compound; space group; system; functional; remark; result
rhombohedral Y5Ni10Sn2Rh3O30; R3; -; ML-r2SCAN; -; rigidity modulus 71 GPa
monoclinic RbRh3S5; C2/m; -; ML-r2SCAN; -; valence-band hole effective mass 2.07 m_e
tetragonal PrAgAs2; P4/nmm; (As_Ag + Ag_As) defect complex, charge: 0; ML-r²SCAN+rVV10; -; E_f (close antisite pair) 1.90 eV
amorphous La69Ga16Mg9W6 oxide; -; -; ML-r²SCAN+rVV10; a learned potential made the glass; ρ 6.06 g/cm³
2L-NiGeSe3; -; -; ML-r²SCAN+rVV10; this method failed a lab check; W_sep 0.296 J m-2
WNi4 on AlGaN2(000-1); -; -; ML-r2SCAN; -; specific interface energy γ_i 2.41 J m-2
tetragonal Cu2MgSnTe4; I-4; (100) face; ML-RPBE; -; E_ads of OH (RPBE) -0.16 eV
Pm-3m FeCo(110) on Pmn21 Cu2ZnSiS4(010); -; -; ML-r²SCAN+rVV10; this method failed a lab check; ideal work of separation 1.52 J m-2